Estimated by a model fitted to DFT

β-Si₃N₄, C interstitial migration, net charge 0 | estimated HSE06 | migration barrier 1.14 eV